Estimated by a model fitted to DFT

With surrogate r2SCAN+rVV10, we obtain for P2₁/c La₂Si₂O₇(011) covered by Pnma Cr₃C₂(001) (remark: this method failed a lab check: work of separation) a work of separation (WoS) of 1.12 J m-2.

Calculations on Pnma HfSi(001) covered by I4/m Ti₅Te₄(110) with surrogate r2SCAN+rVV10 yield a work of separation (WoS) of 1.56 J m-2.

Calculations on R3̄m NaN₃(112̄0) covered by Pnma BaH₂(001) with surrogate r2SCAN+rVV10 yield a work of separation (WoS) of 0.46 J m-2.

Calculations on Cr(110) on S-ended Ti2SC(0001) (211 MAX structure) with surrogate r2SCAN+rVV10 (remark: this method has passed no lab check, and failed one on pairs that react) yield an interfacial cleavage energy of 2.77 J m-2.

Calculations on P6₃/mmc MnTe(0001) covered by P3̄m1 ZrTe₂(0001) with surrogate r2SCAN+rVV10 (remark: this method failed a lab check: work of separation) yield a work of separation (WoS) of 0.3 J m-2.

Calculations on the MgO(001) (rock salt type)/Pt₃Sn(111) interface with surrogate r2SCAN+rVV10 (remark: this method failed a lab check: a work of adhesion's change between two substrates) yield an interfacial cleavage energy of 0.83 J m-2.

With surrogate r2SCAN+rVV10, we obtain for Pnma SrCaGe(001) covered by P6̄m2 MoC(101̄0) (remark: this method failed a lab check: work of separation) a work of separation (WoS) of 1.93 J m-2.

Calculations on Fm3̄m TiN(100) covered by Pm3̄m VRh₃(100) with surrogate r2SCAN+rVV10 yield a work of separation (WoS) of 3.07 J m-2.

With surrogate r2SCAN+rVV10, we obtain for F4̄3m InAs(100) covered by Fm3̄m ZrB₁₂(100) (remark: this method failed a lab check: work of separation) a work of separation (WoS) of 1.61 J m-2.

With surrogate r2SCAN+rVV10, we obtain for Cmcm HfSi₂(021) covered by Pm3̄m NiAl(110) a work of separation (WoS) of 2.69 J m-2.

With surrogate r2SCAN+rVV10, we obtain for Fd3̄m PrPt₂(110) covered by Fm3̄m Co₂MnGe(110) a work of separation (WoS) of 3.19 J m-2.

Calculations on I4/mcm W5Si3(100) on Fm-3m LaBi(100) with surrogate r2SCAN+rVV10 yield a work of separation (WoS) of 1.8 J m-2.

With surrogate r2SCAN+rVV10, we obtain for P63/mmc Hf(10-11) on Im-3m Nb(110) a work of separation (WoS) of 3.95 J m-2.

With surrogate r2SCAN+rVV10, we obtain for P6₃/mmc Mg(101̄1) covered by Fm3̄m Ag(111) a work of separation (WoS) of 1.9 J m-2.

Calculations on Pm3̄m AuZn(110) covered by P6₃/mmc Cd(101̄0) with surrogate r2SCAN+rVV10 yield a work of separation (WoS) of 1.66 J m-2.

Calculations on P6₃/mmc Cr₂AlC(0001) covered by P4/mmm FePt(001) with surrogate r2SCAN+rVV10 yield a work of separation (WoS) of 5.92 J m-2.

With surrogate r2SCAN+rVV10, we obtain for I4/mmm Sr₄As₂O(001) covered by P3̄m1 SrZn₂P₂(0001) a work of separation (WoS) of 1.13 J m-2.

Calculations on Mo(110) on CaMoO4(112) (scheelite structure) with surrogate r2SCAN+rVV10 (remark: this method failed a lab check: a work of adhesion's change between two substrates) yield an interfacial cleavage energy of 1.38 J m-2.

With surrogate r2SCAN+rVV10, we obtain for P4/mbm Hf₃Si₂(110) covered by Pnma Ni₂Si(001) a work of separation (WoS) of 5.17 J m-2.

With surrogate r2SCAN+rVV10, we obtain for R3̄ MgTiO₃(011̄2) covered by Pnnm FeP₂(001) a work of separation (WoS) of 1.65 J m-2.

With surrogate r2SCAN+rVV10, we obtain for Pm3̄m ZrRu(110) covered by P6₃/mmc CuS(0001) a work of separation (WoS) of 3.69 J m-2.

With surrogate r2SCAN+rVV10, we obtain for Pnma SrRuO₃(100) covered by P6/mmm LaCu₂(101̄1) a work of separation (WoS) of 3.19 J m-2.

With surrogate r2SCAN+rVV10, we obtain for P6/mmm TaB₂(101̄2) covered by P6/mmm LaGa₂(0001) a work of separation (WoS) of 2.85 J m-2.

Calculations on I4/mmm ZrAl₃(001) covered by P6₃/mcm Zr₅Si₃(101̄0) with surrogate r2SCAN+rVV10 yield a work of separation (WoS) of 3.4 J m-2.

Calculations on Pmmn Cu₃Sn(021) covered by Pnma PtGe(101) with surrogate r2SCAN+rVV10 yield a work of separation (WoS) of 2.22 J m-2.

With surrogate r2SCAN+rVV10, we obtain for Sc(0001) on MgTiO3(0001) (ilmenite structure) (remark: this method failed a lab check: a work of adhesion's change between two substrates) an interfacial cleavage energy of 2.63 J m-2.

With surrogate r2SCAN+rVV10, we obtain for P6₃mc Ru₇B₃(101̄0) covered by Cmcm CaTi₂O₄(001) a work of separation (WoS) of 2.89 J m-2.

With surrogate r2SCAN+rVV10, we obtain for P4/nmm Ta2Se(001) on Cmce KO(111) (remark: this method failed a lab check: work of separation) a work of separation (WoS) of 0.3 J m-2.

With surrogate r2SCAN+rVV10, we obtain for Pm3̄m Ti₃InN(111) covered by Fm3̄m Rh₂P(111) a work of separation (WoS) of 3.69 J m-2.

With surrogate r2SCAN+rVV10, we obtain for Fd3̄m Lu₂Sn₂O₇(110) covered by P4/mbm Hf₃Si₂(110) (remark: this method failed a lab check: work of separation) a work of separation (WoS) of 3.97 J m-2.

With surrogate r2SCAN+rVV10, we obtain for P4/mmm MnPt(001) covered by P6₃/mmc Os(101̄0) a work of separation (WoS) of 5.11 J m-2.

Calculations on I23 Bi₁₂GeO₂₀(100) covered by Fm3̄m NdTe(100) with surrogate r2SCAN+rVV10 (remark: this method failed a lab check: work of separation) yield a work of separation (WoS) of 1.52 J m-2.